# Values estimated by a neural network for materials that may not exist (not calculations)

* V5Te8 (C2/m): ML-r2SCAN+rVV10 modulus of elasticity in shear 34.3 GPa
* KLa5N2Cl10 (P21/c): ML-r2SCAN+rVV10 modulus of elasticity in shear 17.9 GPa